| crystal | symmetry | method | conduction-band effective mass [m0] |
|---|---|---|---|
| Cs1 H6 Li2 N3 | Cmcm | ML-r²SCAN+rVV10 | 0.47 |